Crystal	Symmetry	Functional	Heat of formation [eV/atom]
CuPdTe4	P2/m	ML-r2SCAN+rVV10	-0.2
Ni8MoO15 (nickel molybdenum oxide)	P2/c, monoclinic	ML-r2SCAN+U	-1.1